Machine-learning estimates for known or invented materials (not first-principles results).

formula, symmetry, functional, result
Ba3Pt2Sn4, C2/m, ML-r2SCAN, 450 nm reflectance 41 %
Mg2NbRh5B2, P4/mbm, ML-r2SCAN, interband part of Im ε(ω) at a photon energy of 5 eV 10